Estimates, from a fitted model

# ML-estimated band gap energy [eV]; ML-estimated high-frequency permittivity; ML-estimated Debye θ [K]; ML-estimated formation enthalpy [eV/atom]; ML-estimated thermal conductivity [W/m·K]
CsCdC3N3O3: 4.84 2.66 200 -0.77 1.43
Cu1.8Na0.2InGaS4: 1.88 6.4 300 -0.71 2.51
orthorhombic Sb0.08Si0.92 (space group Cmcm): 0.84 13.9 480 0.00 13.0
Ba2EuWO6: 1.88 4.85 320 -3.03 1.78
AgSb(PSe3)2: 1.67 9.5 170 -0.19 1.20
Si0.95Ge0.05O2: 8.18 2.36 570 -3.08 4.72
SrAg4(BO3)2: 2.42 3.78 240 -1.61 1.20
K2Na4O3: 3.46 2.74 410 -1.39 3.33
CaSrSiSe4: 3.07 5.2 230 -1.59 1.03
Sr1.9Ca0.1NiWO6: 3.16 4.29 420 -2.63 2.84
Ce(InO2)3: 2.56 4.15 400 -2.39 4.26
Cs2TiCl0.36Br5.64: 1.68 3.70 130 -1.78 0.439
RbZn4In7Te15: 1.50 7.9 170 -0.51 1.30
Lu3NdO6: 5.25 3.83 380 -3.85 3.84
LaN5Si2.82Sn0.18: 4.27 4.86 650 -1.40 6.6
monoclinic Li0.9Sr2Y0.1Fe2As3 (space group C2/c): 0.21 12.1 270 -0.81 3.05
CuGa0.1In0.9Te2: 1.02 9.8 200 -0.33 3.44
BaGa0.5In1.5GeS6: 3.04 5.2 250 -1.11 0.78
Pb0.98Sn0.02O2: 1.58 6.7 310 -0.97 10.9
Sb0.1Bi0.9SeI: 1.33 10.7 130 -0.35 0.60
monoclinic P0.8Sb0.2 (space group P2/c): 0.73 14.1 290 -0.03 5.4
RbGe5BSe12: 2.12 6.2 170 -0.43 0.72
Ga0.95In0.05Se: 2.03 7.4 210 -0.83 9.4
nickel rhodite: 1.78 6.6 370 -1.04 7.5
CsRu: 1.67 6.6 100 0.35 6.1
Ba2CaSO6: 5.21 3.42 430 -2.81 2.66
Cs6Be3Sn2I4Cl12: 3.77 3.12 130 -1.69 0.336
KHfMoO6: 3.39 3.48 320 -2.66 2.22
Al0.9In0.1Sb0.51As0.49: 1.59 9.5 310 -0.38 7.5
CsRbCuCl4: 1.98 3.00 140 -1.68 0.73
Se7Ti2Tm2: 0.24 11.9 230 -1.57 0.83
Ba0.1Ca0.9Lu2S4: 2.82 5.6 280 -2.34 1.96